These calculated values have been blurred a little, so none is exact

approximate HSE gives the C–B complex (C_N–B_Si) in β-N4Si3 a trap level Et − Ev (0/1+) of 0.91 eV.

approximate HSE predicts that the P–As complex (P_Si–As_Si) in zinc-blende Si0.5Ge0.5 (F-43m, #216) (atomically ordered alloy) (remark: As_Si–P_Si(+1) can rearrange into a lower defect; As_Si–P_Si can rearrange into a lower defect) has a trap level Et − Ev (1+/2+) of 0.63 eV.

approximate HSE gives Si on Al's site next to Sr on La's site in rhombohedral LaAlO3 (R-3c) a pairing energy (positive if bound) for neutral pair from neutral constituents of 5.47 eV.

approximate HSE gives the Se–In complex (Se_As–In_Ga) in ZB AsGa a pairing energy (positive if bound) for In_Ga× + Se_As• → (In_Ga-Se_As)• of 0.17 eV.

approximate HSE predicts that the Sn–In complex (Sn_Hf–In_Hf) in monoclinic HfO2 (P2_1/c, #14) has a pairing energy (positive if bound) for Fermi level in the middle of the gap of -0.1 eV.

approximate HSE predicts that the F–Cl complex (F_O–Cl_O) in monoclinic O2Zr (P2_1/c, #14) has a trap level Et − Ev (1+/2+) of 4.56 eV.

approximate HSE gives the F–Sn complex (F_i–Sn_In) in GaInO4Zn (P2/m, #10) (atomically ordered alloy) (remark: Sn_In–F_i(+1) is lower with its parts further apart; the host may rearrange around Sn_In–F_i(+1); Sn_In–F_i(0) is lower with its parts further apart; Sn_In–F_i can rearrange into a lower defect) a trap level Et − Ev (0/1+) of 0.37 eV.

approximate HSE gives La on Hf's site next to Ta on Hf's site in HfZrO4 (Pc) (an ordered alloy) (remark: the host may rearrange around La_Hf–Ta_Hf(+2); the host may rearrange around La_Hf(+2)) a pairing energy (positive if bound) for Fermi level at the host's own trapped hole's level of 0.07 eV.

approximate HSE gives Te migration by the vacancy mechanism in C (Fd-3m) (diamond-cubic, on C's site, paired with a vacancy of C, charge 0) (remark: r2SCAN's barrier changed by -0.51 eV from the smaller supercell to the larger, so it may not be converged in the cell's size) an Em (3D) of 11.19 eV.

approximate HSE predicts that the H–La complex (H_i–La_Sr) in tetragonal O3SrTi (remark: sensitive to the host's soft mode; the perfect host can distort, which the reference lacks) has a pairing energy (positive if bound) for Fermi level at the conduction band minimum of -0.39 eV.

approximate HSE gives a defect pair of vanadium at the Si position and antisite C on the Si sublattice in 4H-CSi (P6_3mc, #186) a pairing energy (positive if bound) for neutral pair from neutral constituents of 0.33 eV.

approximate HSE predicts that B at the Si position in α-quartz O2Si (P3_221, #154) has a trap depth Ec − Et (1-/0) of 6.1 eV.

approximate HSE predicts that the H–vacancy complex (H_i–Vac_O) in rutile GeO2 has a pairing energy (positive if bound) for Fermi level at the valence band maximum of -0.19 eV.

approximate r²SCAN gives Mg migration by the vacancy mechanism in Y2O3 (Ia-3) (bixbyite, on Y's site, paired with a vacancy of Y, charge -4) (remark: The guest and the vacancy have formal charges of one sign, so they may repel, and be kept together only by the definition) an Em (3D) of 2.71 eV.

approximate r²SCAN gives C diffusing interstitially in bcc Mo an Em (3D) of 1.66 eV.

approximate HSE predicts that an oxygen–lanthanum divacancy (Vac_O–Vac_La) in A-La2O3 (remark: v_La–v_O(-5) may not be converged) has a pairing energy (positive if bound) for Fermi level at the conduction band minimum of -0.4 eV.